Surrogate-model predictions

β-gallium sesquioxide, Si hopping between interstitial positions, charge state +2 by estimated r²SCAN => migration barrier 1.01 eV